Surrogate-model predictions

Within estimated HSE06 hybrid DFT, Cl on O's site next to interstitial vanadium (V, which isn't a vacancy) in wurtzite ZnO in P63mc is found to have a binding energy for Fermi energy at mid-gap (> 0 is attractive) of -1.18 eV.

The iron–aluminum complex (Fe_i–Al_B) in cubic boron arsenide in No. 216 was studied in surrogate HSE06 hybrid DFT, where its binding energy for Fermi energy at the valence band edge (> 0 is attractive) equals 0.19 eV.

The silicon–oxygen complex (Si_N–O_N) in wurtzite aluminum nitride was studied in ML-predicted HSE06 hybrid DFT, where its binding energy for Fermi energy at the conduction band edge (> 0 is attractive) equals 0.27 eV.

Within ML-predicted HSE06 hybrid DFT, the chlorine–arsenic complex (Cl_i–As_Zr) in baddeleyite (zirconia) is found to have a binding energy for (As_Zr-Cl_i) (q = +3) from As_Zr (q = +1) + Cl_i (q = +2) (> 0 is attractive) of 0.21 eV.

Within ML-estimated HSE06 hybrid DFT, the copper–gold complex (Cu_i–Au_Si) in c-silicon is found to have a binding energy for (Au_Si-Cu_i) (q = 0) from Au_Si (q = -1) + Cu_i (q = +1) (> 0 is attractive) of 0.87 eV.

Within ML-predicted HSE06 hybrid DFT, the tin–phosphorus complex (Sn_Si–P_C) in 4H-silicon carbide is found to have a binding energy for (P_C-Sn_Si) (q = +1) from P_C (q = +1) + Sn_Si (q = 0) (> 0 is attractive) of -0.24 eV.

Within ML-HSE06 hybrid DFT, the scandium–chlorine complex (Sc_Mg–Cl_O) in periclase (magnesium oxide) is found to have a binding energy for (Cl_O-Sc_Mg) (q = +2) from Cl_O (q = +1) + Sc_Mg (q = +1) (> 0 is attractive) of -0.59 eV.

Within ML-HSE06 hybrid DFT, the magnesium–copper complex (Mg_Hf–Cu_Hf) in baddeleyite-type hafnium oxide is found to have a binding energy for (Cu_Hf-Mg_Hf) (q = -3) from Cu_Hf (q = -1) + Mg_Hf (q = -2) (> 0 is attractive) of 0.23 eV.

Within ML-predicted HSE06 hybrid DFT, the barium–boron complex (Ba_In–B_In) in cubic indium oxide is found to have a binding energy for neutral pair from neutral constituents (> 0 is attractive) of 1.16 eV.

Within ML-predicted HSE06 hybrid DFT, the magnesium–bromine complex (Mg_Zr–Br_O) in ordered Hf0.5Zr0.5O2 in No. 7 (alloy with ordered site occupancy) is found to have a binding energy for (Br_O-Mg_Zr) (q = -3) from Br_O (q = -1) + Mg_Zr (q = -2) (> 0 is attractive) of 0.47 eV.

Within ML-predicted HSE06 hybrid DFT, the lithium–hafnium complex (Li_Ga–Hf_Ga) in α-gallium nitride is found to have a binding energy for (Hf_Ga-Li_Ga) (q = +1) from Hf_Ga (q = +1) + Li_Ga (q = 0) (> 0 is attractive) of 0.29 eV.

The nitrogen–carbon complex (N_i–C_Ge) in rutile germanium dioxide in No. 136 was studied in ML-estimated HSE06 hybrid DFT, where its binding energy for (C_Ge-N_i) (q = +3) from C_Ge (q = +1) + N_i (q = +2) (> 0 is attractive) equals 2.54 eV.

Within ML-estimated HSE06 hybrid DFT, the tungsten–sulfur complex (W_La–S_O) in hexagonal lanthanum oxide is found to have a binding energy for neutral pair from neutral constituents (> 0 is attractive) of 1.11 eV.

Within ML-HSE06 hybrid DFT, Si on Mo's site next to Ti on Mo's site in 2H-MoS2 in P63/mmc is found to have a binding energy for (Si_Mo-Ti_Mo) (q = -1) from Si_Mo (q = 0) + Ti_Mo (q = -1) (> 0 is attractive) of 0.33 eV.

The sulfur–sulfur complex (S_O–S_O) in sinoite (disilicon dinitride oxide) was studied in ML-estimated HSE06 hybrid DFT, where its binding energy for (S_O-S_O) (q = +2) from S_O (q = +1) + S_O (q = +1) (> 0 is attractive) equals 0.44 eV.

Within surrogate HSE06 hybrid DFT, the potassium–aluminum complex (K_i–Al_B) in hexagonal boron nitride is found to have a binding energy for (Al_B-K_i) (q = -1) from Al_B (q = -2) + K_i (q = +1) (> 0 is attractive) of 3.38 eV.